triclinic CoO₉S₂Sr₂U₃ (P-1, #2) was studied in ML-r²SCAN, where its hole effective mass mp* equals 10.7 m_0.

tetragonal Lu₂O₅SSr₃ (P4/mmm, #123) was studied in ML-r²SCAN, where its hole effective mass mp* equals 1.34 m_0.

Within ML-r²SCAN+rVV10, Rb2KTlO3 (C2/m) is found to have a hole effective mass mp* of 7.6 m_0.

Within ML-r²SCAN+rVV10, S13H8Cl2O (C2/c) is found to have a hole effective mass mp* of 5.8 m_0.

ScZrTaO6 (P42nm) was studied in ML-r²SCAN, where its hole effective mass mp* equals 2.03 m_0.

Li5Mn7O16 (R3) was studied in ML-r²SCAN+U, where its hole effective mass mp* equals 12.7 m_0.

Within ML-r²SCAN, NaZn3(HAsO4)2(AsO4) (C2/c) is found to have a hole effective mass mp* of 4.6 m_0.

triclinic C₃₂H₃₀ZnN₂O₁₀ (P-1, #2) was studied in ML-r²SCAN+rVV10, where its hole effective mass mp* equals 11.7 m_0.

Ca5Mg5Si2Sb4 (Amm2) was studied in ML-r²SCAN+rVV10, where its hole effective mass mp* equals 0.36 m_0.

orthorhombic C₅H₄O₂ (Pna2₁, #33) was studied in ML-r²SCAN+rVV10, where its hole effective mass mp* equals 5.3 m_0.

Within ML-r²SCAN+rVV10, tetragonal Ir₂Se₄Te (I4/m, #87) is found to have a hole effective mass mp* of 0.69 m_0.

monoclinic Ba₁₆BiN₈O₂₄P₇ (Cm, #8) was studied in ML-r²SCAN, where its hole effective mass mp* equals 4.9 m_0.

monoclinic AgCl₃CsK (P2₁/m, #11) was studied in ML-r²SCAN+rVV10, where its hole effective mass mp* equals 5.5 m_0.

monoclinic Ga₂Na₃PuS₆ (C2/m, #12) was studied in ML-r²SCAN, where its hole effective mass mp* equals 14.2 m_0.

Hg2ZnSe2S (Cmc21) was studied in ML-r²SCAN, where its hole effective mass mp* equals 0.78 m_0.

cubic B₆Mg₄O₁₃ (I-43m, #217) was studied in an ML model of a calculation of effective masses (r²SCAN on HSE06's structure, without spin-orbit coupling), where its average hole effective mass equals 6.8 m_0.